# A fitted model's guesses for possibly hypothetical materials (not calculations)

ML-DFT-r2SCAN gives Zr$_{53}$Ca$_{47}$ amorphous alloy (remark: a learned potential made the glass) a mass density of 3.43 g/cm3.

ML-DFT-r2SCAN gives Co$_{69}$Mo$_{14}$P$_{17}$ amorphous alloy (remark: a learned potential made the glass) a mass density of 8.57 g/cm3.

ML-r²SCAN+rVV10 predicts that a-(HfO$_{2}$)$_{0.83}$(TeO$_{2}$)$_{0.17}$ (remark: a learned potential made the glass) has a mass density of 8.59 g/cm3.

ML-r²SCAN+rVV10 predicts that amorphous B48Si32Al20 oxide (remark: a learned potential made the glass) has a mass density of 2.11 g/cm3.

ML-DFT-r2SCAN gives Zr$_{47}$Co$_{23}$Ti$_{21}$Ni$_{9}$ amorphous alloy (remark: a learned potential made the glass) a mass density of 6.79 g/cm3.

ML-r²SCAN+rVV10 gives a-Ga$_{8}$Ag$_{3}$Ge$_{43}$Se$_{46}$ (remark: a learned potential made the glass) a mass density of 4.99 g/cm3.

ML-r²SCAN+rVV10 predicts that a-(ZnO)$_{0.765}$(Ga$_{2}$O$_{3}$)$_{0.123}$(In$_{2}$O$_{3}$)$_{0.111}$ (remark: a learned potential made the glass) has a mass density of 5.76 g/cm3.

ML-r²SCAN+rVV10 predicts that amorphous Sn15Si6Se62Te17 (remark: a learned potential made the glass) has a mass density of 4.69 g/cm3.

ML-r²SCAN+rVV10 gives a-As$_{40}$Te$_{48}$Se$_{12}$ (remark: a learned potential made the glass) a mass density of 5.24 g/cm3.

ML-DFT-r2SCAN gives Co$_{68}$Sc$_{17}$Ni$_{15}$ amorphous alloy (remark: a learned potential made the glass) a mass density of 7.46 g/cm3.

ML-r²SCAN+rVV10 gives amorphous Ir56Ge36Sn8 oxide (remark: a learned potential made the glass) a mass density of 6.66 g/cm3.

ML-r²SCAN+rVV10 gives amorphous Si71Te29 oxide (remark: a learned potential made the glass) a mass density of 3.33 g/cm3.

ML-r²SCAN+rVV10 gives amorphous 80.9HfO$_{2}$·12.4Ta$_{2}$O$_{5}$·6.7SiO$_{2}$ (remark: a learned potential made the glass) a mass density of 8.69 g/cm3.

ML-r²SCAN+rVV10 predicts that amorphous Mg30Ni30Pb24La16 oxide (remark: a learned potential made the glass) has a mass density of 6.26 g/cm3.

ML-r²SCAN+rVV10 predicts that amorphous Zr37Al23Ti23Mg17 oxide (remark: a learned potential made the glass) has a mass density of 4.31 g/cm3.

ML-r²SCAN+rVV10 gives a-Ga$_{9}$As$_{44}$Te$_{47}$ (remark: a learned potential made the glass) a mass density of 5.28 g/cm3.

ML-r²SCAN+rVV10 gives amorphous Si80Y11Sr9 oxide (remark: a learned potential made the glass) a mass density of 2.80 g/cm3.

ML-r²SCAN+rVV10 predicts that a-Si$_{0.92}$Ca$_{0.08}$O$_{0.319}$N$_{1.067}$ (remark: a learned potential made the glass) has a mass density of 2.92 g/cm3.

ML-r²SCAN+rVV10 predicts that amorphous 44HfO$_{2}$·29SiO$_{2}$·27BaO (remark: a learned potential made the glass) has a mass density of 6.10 g/cm3.

ML-r²SCAN+rVV10 gives amorphous Al80Si20 oxynitride with 45% N (remark: a learned potential made the glass) a mass density of 3.07 g/cm3.

ML-r²SCAN+rVV10 gives a-(SiO$_{2}$)$_{0.51}$(HfO$_{2}$)$_{0.46}$(TiO$_{2}$)$_{0.03}$ (remark: a learned potential made the glass) a mass density of 5.28 g/cm3.

ML-r²SCAN+rVV10 predicts that a-Sc$_{0.42}$La$_{0.32}$Al$_{0.26}$O$_{1.265}$N$_{0.156}$ (remark: a learned potential made the glass) has a mass density of 4.66 g/cm3.

ML-r²SCAN+rVV10 gives amorphous B73Ba23N4 oxide (remark: a learned potential made the glass) a mass density of 3.37 g/cm3.

ML-r²SCAN+rVV10 predicts that a-Zr$_{0.87}$Ca$_{0.13}$O$_{0.559}$N$_{0.874}$ (remark: a learned potential made the glass) has a mass density of 5.21 g/cm3.